A fitted model's guesses (not simulated directly)

ML-r2SCAN with HSE06 band edges gives Pt2Si on AlGaN2(0001) (remark: this method failed a lab check) a Schottky barrier to the conduction band of 1.88 eV.